Wherever a method is named below, the value is a machine-learned estimate of what it would give, not a calculation or measurement. Some random noise has been added.

Question: For a nearest-neighbor Nbᵢ–Sb_Se pair in zinc-blende ZnSe (F4̄3m, no. 216), what is the binding energy (positive if they attract) (between neutral defects) in ML-estimated HSE? Answer: 2.9 eV.
The ML-estimated HSE result for the pair stabilization energy (energy saved by combining two neutral defects into a neutral complex) of WSe2 monolayer containing an extra nickel atom on the monolayer and tellurium occupying one Se site as nearest neighbours is about 0.5 eV.
Evaluating the pairing energy for neutral defects (positive if bound) for In on Hf's site next to N on O's site in HfO2 (Pca21) with ML-estimated HSE gives about 0.8 eV.
The ML-estimated HSE result for the pairing energy for neutral defects (positive means attraction) of Si substituting for As complexed with a missing B atom (Si_As–v_B) in zincblende BAs is 1.1 eV.
Next is the Cu–Cu complex (Cu_Zn–Cu_i) in zinc blende TeZn, where ML-estimated HSE puts the pairing energy (neutral defects, positive = bound) at 2.1 eV.
Entry for a complex of an extra chromium atom on the monolayer and the tantalum-on-W substitution at nearest-neighbour separation in WSe2 monolayer (remark: all defects neutral): ML-estimated HSE binding energy = 1.67 eV.
Checked the ML-estimated HSE complex binding energy (neutral pair from neutral constituents, isolated defects minus complex) for the magnesium–strontium complex ($\mathrm{Mg_{N}}$–$\mathrm{Sr_{N}}$) in disilicon dinitride oxide (Cmc2$_1$, No. 36) and got about 1.2 eV.
The binding energy (positive if they attract) (between neutral defects) for a complex of an Al dopant on an In site and a Zn dopant on an In site in bixbyite indium oxide (Ia-3), according to ML-estimated HSE, is about 0.5 eV.
What does ML-estimated HSE give for the binding energy (positive if they attract) (between neutral defects) of a Si(Zr)-V(Zr) pair in ordered Hf₀.₅Zr₀.₅O₂ (#7, ordered arrangement of the alloy atoms)? 1.6 eV.
[ML-estimated HSE] The pairwise binding energy for one calcium atom in place of a host Mo atom and the Au_Mo substitutional defect side by side in MoSe2 monolayer (remark: all defects neutral) is about 1.2 eV.
In the case of a pair made of an Y atom occupying a Si lattice site and a Na atom occupying a Si lattice site in zircon-type hafnium orthosilicate, the binding energy (neutral pair from neutral constituents, positive if bound) from ML-estimated HSE is 1.0 eV.
At the ML-estimated HSE level, the E_b for neutral defects (isolated defects minus complex) for a H-on-O substitution neighboring a C interstitial defect in α-tin monoxide (#129) is 1.8 eV.
